Estimated by a model fitted to DFT

Formula  Functional  Remark  Interface separation energy [J/m²]
PtP2(100) (Pa-3)/BaTiO3(100) (P4mm) interface  ML-predicted r2SCAN+rVV10  -  1.38
Pm-3m VIr3(111) on P63/mmc Pt2Si3(0001)  ML-predicted r2SCAN+rVV10  -  3.63
AcH2(110) (Fm-3m)/NbRuSb(110) (F-43m) interface  ML-predicted r2SCAN+rVV10  this method failed a lab check: work of separation  2.59
Co2FeAl(100) (Fm-3m)/ScAuSn(100) (F-43m) interface  ML-predicted r2SCAN+rVV10  this method failed a lab check: work of separation  3.18
Fe(110) (Im-3m)/BaMg2P2(10-11) (P-3m1) interface  ML-predicted r2SCAN+rVV10  this method failed a lab check: work of separation  1.57
NiSi2(110) (Fm-3m)/SrBi2Ta2O9(100) (Cmc21) interface  ML-predicted r2SCAN+rVV10  this method failed a lab check: work of separation  1.59
Fm-3m Pd(110) on P-4m2 AlInAs2(100) [zincblende (110)]  ML-predicted r2SCAN+rVV10  this method failed a lab check: work of separation  3.09
Fm-3m Co2MnSi(110) on P-3m1 Cs2PtC2(10-10)  ML-predicted r2SCAN+rVV10  this method failed a lab check: work of separation  0.6